Approximate values from a learned model

Nb2Zn3Ga4Sn2Mo in I4/mmm by ML-r²SCAN => intraband plasma energy at the r2SCAN level 2.9 eV
Bi4Ga2Ge in I4/mmm by ML-r²SCAN => plasma energy 6.9 eV
Hf2Zr2C3 in C2/c by ML-r²SCAN => plasma energy 3.4 eV
NbMo2TiN in P4/mmm by ML-r²SCAN => plasma energy 4.8 eV
Ga3ThTi2 in I-42m by an ML model of the bands' velocities (r2SCAN, with PBEsol's spin-orbit correction) => intraband plasma energy at the r2SCAN level 2.1 eV
La2Ag4CuZn3 in P-4m2 by ML-r²SCAN => plasma energy 4.4 eV
YBi4S7 in Cm by ML-r2SCAN+rVV10 => plasma energy 2.3 eV
LaNiIr in P-6m2 by ML-r²SCAN => plasma energy 2.2 eV